ML estimates for materials that may not exist (not simulated directly):

Calculations on V(N)⁰ in monoclinic strontium uranium zirconium nitride Sr₃UZr₂N₆ (space group C2/m, #12) (at the N-rich extreme) with ML-r2SCAN meta-GGA yield a defect formation energy of 3.71 eV.

With ML-r2SCAN meta-GGA, we obtain for V(Pt)⁰ in cubic Nb-Pt compound Nb₃Pt (space group Pm-3n, #223) (at the Pt-rich extreme) a defect formation energy of 4.72 eV.

With ML-r2SCAN+rVV10, we obtain for V(In)⁰ in tetragonal In₂GeSe (space group I-42d, #122) (at the In-rich extreme) a defect formation energy of 2.35 eV.

Calculations on V(Pb)⁰ in monoclinic Pb₂As₂O₅ (space group P2₁/c, #14) (at the Pb-rich extreme) with ML-r2SCAN meta-GGA yield a defect formation energy of 4.31 eV.

Calculations on V(Sb)⁰ in monoclinic barium lanthanum aluminum antimonide Ba₂LaAl₂Sb₄ (space group C2/m, #12) (at the Sb-rich extreme) with ML-r2SCAN meta-GGA yield a defect formation energy of 2.01 eV.

With ML-r2SCAN meta-GGA, we obtain for a neutral O vacancy in Zr3O (space group P-31c) (O-rich) a defect formation energy of 6.14 eV.

Calculations on V(Se)⁰ in trigonal lithium yttrium silver selenide LiY₂AgSe₄ (space group P3m1, #156) (at the Se-rich extreme) with ML-r2SCAN+rVV10 yield a defect formation energy of 2.78 eV.

With ML-r2SCAN meta-GGA, we obtain for V(N)⁰ in hexagonal molybdenum nitride Mo₅N₆ (space group P6₃/mcm, #193) (at the N-rich extreme) a defect formation energy of 1.77 eV.

With ML-r2SCAN meta-GGA, we obtain for V(W)⁰ in monoclinic lanthanum tungsten selenide La₂W₃Se₁₂ (space group C2/c, #15) (at the W-rich extreme) a defect formation energy of 3.62 eV.

With ML-r2SCAN meta-GGA, we obtain for V(Nb)⁰ in cubic magnesium niobium carbide MgNb₃C₃ (space group I4₁32, #214) (at the Nb-rich extreme) a defect formation energy of 4.88 eV.

Calculations on a neutral Ca vacancy in Ca4Al2N (space group I41/amd) (Ca-rich) with ML-r2SCAN meta-GGA yield a defect formation energy of 1.78 eV.

Calculations on V(O)⁰ in orthorhombic potassium tin oxide K₂₄Sn₈O₃₃ (space group Fmm2, #42) (at the O-rich extreme) with ML-r2SCAN meta-GGA yield a defect formation energy of 0.03 eV.

Calculations on V(Ag)⁰ in hexagonal strontium silver phosphide SrAgP (space group P6₃/mmc, #194) (at the Ag-rich extreme) with ML-r2SCAN meta-GGA yield a defect formation energy of 0.16 eV.

Calculations on V(Ga)⁰ in monoclinic barium gallium arsenide BaGa₂As₂ (space group P2/m, #10) (at the Ga-rich extreme) with ML-r2SCAN meta-GGA yield a defect formation energy of 2.06 eV.

With ML-r2SCAN meta-GGA, we obtain for V(C)⁰ in rhombohedral magnesium hafnium carbide Mg₃Hf₅C₈ (space group R-3m, #166) (at the C-rich extreme) a defect formation energy of -0.36 eV.

Calculations on a neutral Al vacancy in GaAl3As4 (space group P-43m) (Al-rich) with ML-r2SCAN+rVV10 yield a defect formation energy of 4.61 eV.

Calculations on a neutral Ba vacancy in LiBa3SbO6 (space group R-3c) (Ba-rich) with ML-r2SCAN meta-GGA yield a defect formation energy of 8.82 eV.

Calculations on a neutral Mg vacancy in Sr3MgTi6Zn10O26 (space group Fdd2) (Mg-rich) with ML-r2SCAN meta-GGA yield a defect formation energy of 8.43 eV.

With ML-r2SCAN+U, we obtain for V(Fe)⁰ in rhombohedral iron(III) fluoride (space group R-3c, #167) (at the Fe-rich extreme) a defect formation energy of 12.49 eV.

With ML-HSE06 hybrid DFT, we obtain for V(O)⁰ in triclinic Hf₂GeO₆ (space group P-1, #2) (at the O-rich extreme) a defect formation energy of 3.60 eV.

With ML-r2SCAN meta-GGA, we obtain for V(Li)⁰ in monoclinic lithium strontium phosphide Li₃SrP₂ (space group C2/m, #12) (at the Li-rich extreme) a defect formation energy of 1.74 eV.

With ML-r2SCAN meta-GGA, we obtain for V(Ge)⁰ in monoclinic Au₂GeAl (space group P2₁/m, #11) (at the Ge-rich extreme) a defect formation energy of 0.37 eV.

With ML-r2SCAN meta-GGA, we obtain for V(Sr)⁰ in monoclinic strontium palladium silicide Sr₂Pd₂Si (space group C2/c, #15) (at the Sr-rich extreme) a defect formation energy of 1.91 eV.

With ML-r2SCAN+U, we obtain for V(Fe)⁰ in monoclinic iron oxide Fe₃O₅ (space group P2/c, #13) (at the Fe-rich extreme) a defect formation energy of 5.62 eV.